Surrogate-model predictions

When a tetragonal Zr₂Ni (101)/orthorhombic BaCu₂Se₂ (001) junction is calculated with estimated r2SCAN+rVV10 (remark: this method failed a lab check: work of separation), the work of separation per unit area is 3 J/m².